Machine-learning estimates for real and hypothetical materials (not first-principles results):

With ML-r²SCAN with HSE06 band edges, we obtain for the RuZn₃/SiGe (001) interface (remark: this method failed a lab check) an electron barrier height of 0.67 eV.
Calculations on Pt3Mg on amorphous ZrO2 with ML-r2SCAN (remark: a learned potential made the glass; this method failed a lab check) yield an eWF of 4.58 eV.
Calculations on amorphous Sr52Al26Ta12Si10 oxide with ML-HSE06 (remark: a learned potential made the glass) yield a predicted band gap (tail states included) of 4.97 eV.
With ML-r²SCAN with HSE06 band edges, we obtain for the Zr₃Au/6H-SiC (0001̄) interface (remark: this method failed a lab check) an electron barrier height of 0.91 eV.
With ML-r²SCAN+rVV10, we obtain for monoclinic HfTe₃ (001) grown on cubic Pr₂O₃ (110) (remark: this method failed a lab check) a W_sep of 0.41 J m⁻².
With ML-r2SCAN, we obtain for Ag₂BGaS₄ (space group I4̄, no. 82) an average linear thermal expansion coefficient at 300 K of 8.1 ppm/°C.
With ML-r2SCAN, we obtain for Au2ZrIn (space group P4/mmm) a predicted electronic band gap of 0.00 eV.
With ML-r²SCAN+rVV10 with HSE06 band edges, we obtain for the monoclinic NdCuS₂ (001)/β-PbF₂ (111) interface (remark: 4f levels left out) a VBO (NdCuS₂ − PbF₂) of 2.90 eV.
With ML-HSE06 + SOC, we obtain for ZnS₀.₆₈₇₅Te₀.₃₁₂₅/Al₀.₇₅Ga₀.₂₅As₀.₄₃₇₅Sb₀.₅₆₂₅, coherently strained to (001)-oriented AlAs₀.₂₅P₀.₇₅ (remark: this method failed a lab check) a VBO (ZnS₀.₆₈₇₅Te₀.₃₁₂₅ − Al₀.₇₅Ga₀.₂₅As₀.₄₃₇₅Sb₀.₅₆₂₅) of -1.08 eV.
Calculations on La₃O₆Sn (space group R3̄, no. 148) (at 300 K) with ML-r2SCAN yield a lattice contribution to thermal conductivity in the isotopically pure limit of 3.9 W/(m·K).
With an ML model of a dielectric-dependent hybrid + SOC, we obtain for β-Al0.75In0.25GaO3/β-Al0.5In0.25Ga1.25O3 on β-AlGaO3(−201) (remark: this method failed a lab check) a CBO (β-Al₀.₅In₀.₂₅Ga₁.₂₅O₃ − β-Al₀.₇₅In₀.₂₅GaO₃) of -0.25 eV.
Calculations on Au(SbSe2)(SbSe3)4 (space group P-1) with ML-r²SCANh (remark: without LO-TO splitting) yield a highest Γ-point phonon frequency of 265 cm-1.
With ML-r2SCAN, we obtain for Ag₅Ba₄Ir₄Pd₅Zn₄ (space group C2/m, no. 12) a compression modulus of 82 GPa.
With ML-r2SCAN, we obtain for Au with K in solid solution (800 K) an intergranular segregation free energy of -0.92 eV.
Calculations on C₁₀H₉O₃N₂Cl·H₂O (space group P1, no. 1) with ML-r²SCAN+rVV10 yield a mh* of 8.2 mₑ.
With ML-r2SCAN, we obtain for the (0001) surface of GeErTe2 (space group R-3m) a surface energy σ of 0.09 J m⁻².
Calculations on Cu₂O₅Sc₂Se₂Sr₃ (001) (space group I4/mmm, no. 139) (from the bulk band edges) with ML-HSE06 yield an IP of 5.67 eV.
Calculations on the (001) surface of Ca5Tc2 (space group I4/mmm) with an ML model of the study of adsorption in HSE06+D4 (starting from r²SCAN's structures) yield a ΔE_ads of O (HSE06-D4) of -2.56 eV.
With ML-r2SCAN, we obtain for BaSe₈Zn₇ (space group C2, no. 5) a predicted electronic band gap of 1.73 eV.
Calculations on PdZrF6 (space group Fm-3m) with ML-HSE06 yield a predicted electronic band gap of 4.69 eV.
Calculations on NS₃Sc₈Se₃ (022̄1) (space group R3̄m, no. 166) with ML-r2SCAN yield an E_vac − EF of 3.02 eV.
Calculations on the (010) surface of CsBaBO3 (space group Ibam) (from the bulk band edges) with ML-HSE06 yield an IP of 3.91 eV.
With ML-r2SCAN, we obtain for a-Ni₄₅H₂₆Si₂₉ (2.100 g/cm3) (remark: a learned potential made the glass) a total dielectric constant (electronic + ionic) of 14.5.
Calculations on Fe₅₉Zr₂₀Ta₁₄B₇ metallic glass with ML-r2SCAN (remark: a learned potential made the glass) yield a formation energy relative to the pure elements of 0.07 eV per atom.
Calculations on a-Ge₁₉S₈Te₇₃ with an ML model of a learned potential yield a density of 5.18 g/cm³.
Calculations on BaCr₂O₁₂Se₄ (space group P1̄, no. 2) with ML-r²SCAN+U yield a me* of 3.5 mₑ.
Calculations on Sr vacancy hopping in strontium indium oxide (space group P2₁/c, no. 14) (ion charge: 2, path: the easiest) with ML-HSE06 on a learned potential's paths yield a diffusion barrier of 1.83 eV.
With ML-HSE06, we obtain for disodium hexafluorotitanate (space group P321, no. 150) a predicted electronic band gap of 7.30 eV.
Calculations on C49 zirconium disilicide (131) with ML-r2SCAN yield an E_vac − EF of 4.25 eV.
With ML-DD-RSH-CAM, we obtain for the F vacancy in F₃Ge₂HIn₄O₉ (space group Pc, no. 7) (remark: further charges may be stable) a trap level Et − Ev (0/-) of 5.29 eV.
With ML-r²SCAN+rVV10, we obtain for AgCa₃H₆N₃Te (space group P1̄, no. 2) a predicted electronic band gap of 2.16 eV.
Calculations on paired Cr-on-Al and Al-on-Cr antisites in AlCr₃Ni₁₂ (space group P4/mmm, no. 123) (charge: 0) with ML-r2SCAN yield a site-exchange energy for two neighboring atoms of 0.05 eV.